Rough figures, taken from calculations and perturbed at random.

The approximate DFT-HSE06 value of the Eb (positive if bound) for neutral pair from neutral constituents for C on As's site next to a vacancy of Al in zinc-blende AlAs (F-43m) (remark: C_As–v_Al(0) can rearrange into a lower defect; C_As–v_Al can rearrange into a lower defect; v_Al can rearrange into a lower defect) is 0.0 eV.
Note that the approximate r2SCAN with HSE06 band edges p-type SBH for Ti5Si3 on AlSb(110) (remark: this method failed a lab check: a barrier's change between two contacts on one III–V crystal; this method failed a lab check: a barrier's change between two nitrides or other such compounds on Si or Ge) is 0.67 eV.
Result for a substitutional Ge impurity (Al or Ga site) at the Al0.25Ga0.75As/GaAs(001) interface (1.56×10¹⁴ per cm²), approximate DFT-r2SCAN level, substitutional impurity energy on the aluminum site in the bulk region of Al0.25Ga0.75As, referenced to the principal interface site: 0.09 eV.
Approximate DFT-r2SCAN lowest energy found relative to the nearest-neighbour configuration for defects 4.5 Å apart in charge state -2 for In_Ga-Li_Ga in GaN: 0.00 eV.
The approximate DFT-r2SCAN data give the interfacial segregation energy relative to bulk GaAs for a substitutional Sc impurity (Al or Ga site) at the Al0.25Ga0.75As/GaAs(001) interface (0.78×10¹⁴ per cm²) as -0.1 eV.
For a system consisting of Al_Hf-Va_O in baddeleyite-type HfO2, the approximate DFT-HSE06 Eb (positive if bound) for neutral pair from neutral constituents is about 3.9 eV.
Approximate DFT-HSE06 | Ga_Zr-Ti_Zr in monoclinic ZrO2 (No. 14) (remark: the host may rearrange around Ga_Zr–Ti_Zr(+2); the host may rearrange around Ga_Zr(+2); the host may rearrange around Ti_Zr(+2)) | Eb (positive if bound) for Fermi level at the host's own trapped hole's level | 0.0 eV
Evaluating the activation energy for diffusion for W-vacancy-assisted migration of W-site Pd in W with approximate DFT-r2SCAN gives 4.80 eV.
Method: approximate DFT-HSE06; property: interfacial segregation energy relative to bulk AlAs; structure: a substitutional Ge impurity (Al or Ga site) at the AlAs/GaAs(001) interface (1.56×10¹⁴ per cm²); value: about 0.05 eV.
For P for Si in plane 3 (site 1, with 1 Ge and 3 Si as neighbours) at a contact of amorphous Ti0.62(Si,Ge)0.38 on Si0.5Ge0.5, sample 2, the approximate r2SCAN (VASP, unrelaxed, cells: 2) segregation energy E_seg from the bulk is about -0.84 eV.
As for N-vacancy-assisted migration of N-site S in WC-type TaN (No. 187), the highest solute-jump saddle-point energy Esp with approximate DFT-r2SCAN comes out at 4.74 eV.
Here the Eb (positive if bound) for neutral pair from neutral constituents for Be_Al-Zn_Al in AlN is given by approximate DFT-HSE06 as about -0.48 eV.
At the approximate DFT-HSE06 level, the Eb (positive if bound) for neutral pair from neutral constituents for Cl_Te-Na_Cd in CdTe is 2.6 eV.
[approximate r2SCAN+rVV10 with HSE06 band edges] The electron barrier from the bottom layer into the top layer for BiOI on SnSe2 is 0.1 eV.
Q: What is the approximate DFT-HSE06 Eb (positive if bound) for neutral pair from neutral constituents for S on N's site next to interstitial H in wurtzite GaN (P63mc)? A: about 1.05 eV.
With approximate PBE0, the Eb (positive if bound) for (La_Hf-Y_Zr)′′ from La_Hf′ + Y_Zr′ for La_Hf-Y_Zr in HfZrO4 (No. 7, an ordered alloy) is 0.15 eV.
Modelling Va_Si-Va_Si in zinc-blende SiGe (an ordered alloy) (remark: v_Si–v_Si(0) can rearrange into a lower defect; v_Si–v_Si can rearrange into a lower defect) with approximate DFT-HSE06, one finds that the Eb (positive if bound) for Fermi energy at mid-gap is about 0.8 eV.
